Machine-learning estimates for real and hypothetical materials

At the ML-r²SCAN with hybrid band edges level, amorphous Ca0.6Ga0.4O1.2 on 4H-SiC (remark: a learned potential made the glass; this method failed a lab check) shows a conduction band offset (insulator relative to the semiconductor) of -0.56 eV.